Rough figures, taken from calculations and perturbed at random.

The approximate r2SCAN minimum computed energy of the pair at 3.23 Å relative to the pair at its shortest separation (total charge +4) for the vacancy–Si complex (V_O–Si_Zn) in B4 zinc oxide (remark: Si_Zn–v_O(+4) may not be converged) is about -0.2 eV.
[approximate r2SCAN] The minimum computed energy of the pair at 3.61 Å relative to the pair at its shortest separation (total charge -3) for the vacancy–F complex (V_Sn–F_O) in rutile tin dioxide (remark: F_O–v_Sn can rearrange into a lower defect) is 1.38 eV.
The minimum computed energy of the pair at 3.35 Å relative to the pair at its shortest separation (total charge -1) for the Si–N complex (Si_Ge–N_O) in rutile germania, according to approximate r2SCAN, is 0.1 eV.
Within the approximate r2SCAN approximation, the minimum computed energy of the pair at 3.56 Å relative to the pair at its shortest separation (total charge +2) for the Ti–F complex (Ti_Al–F_O) in α-aluminum oxide (R3̄c, #167) takes the value -0.2 eV.
Next is the Mg–Mg complex (Mg_Al–Mg_Al) in corundum (aluminum oxide), where approximate r2SCAN puts the minimum computed energy of the pair at 3.85 Å relative to the pair at its shortest separation (total charge -2) at -0.05 eV.
Entry for the Li–Cl complex (Li_Ga–Cl_O) in monoclinic gallium(III) oxide: approximate r2SCAN minimum computed energy of the pair at 4.29 Å relative to the pair at its shortest separation (total charge -1) = about 1.2 eV.
The approximate r2SCAN functional places the minimum computed energy of the pair at 4.41 Å relative to the pair at its shortest separation (total charge -1) for the vacancy–F complex (V_Sn–F_O) in alpha-tin monoxide (P4/nmm, #129) at 0.3 eV.
Density functional theory with approximate r2SCAN puts the minimum computed energy of the pair at 4.01 Å relative to the pair at its shortest separation (total charge 0) for Ga on Ge's site next to N on Ge's site in diamond-cubic Ge (Fd-3m) at 0.49 eV.
Approximate r2SCAN puts the minimum computed energy of the pair at 4.22 Å relative to the pair at its shortest separation (total charge -2) for the Ti–C complex (Ti_Hf–C_O) in hafnia (HfO₂) (Pca2₁, #29) at about 0.61 eV.
